Formula  Space group  Functional  Remark  Predicted band gap E_g [eV]
rhombohedral Y6Si3N10  R-3c  ML-DD-RSH-CAM with spin-orbit coupling  -  3.4
tetragonal TaAgThO  P4/nmm  ML-GW (G0W0@r2SCAN)  -  0.1
orthorhombic CdDyCsSe3  Cmcm  ML-GW (G0W0@r2SCAN)  4f levels left out  3.8
monoclinic Ag4Ni3ZnB4P8O32  Cm  ML-DFT-HSE06  -  4.4
Sc2TeSe2  R-3m  ML-DFT-HSE06  -  1.3
orthorhombic Ti2MgO4  Imm2  ML-DFT-HSE06  -  1.6
CaZrHf2O7  C2  ML-DFT-HSE06  -  6.1
orthorhombic NpLiRbTe3  Cmcm  ML-DFT-HSE06  -  1.4
Li2MgSi  P63/mmc  ML-DFT-HSE06  -  0.2
Ta2O5  Cmmm  ML-DD-RSH-CAM with spin-orbit coupling  -  4.9
monoclinic WNi24PaO22  P2_1/m  ML-DFT-HSE06  -  0.2
LiCdIn2Br5  Cmc21  ML-DFT-HSE06  -  2.6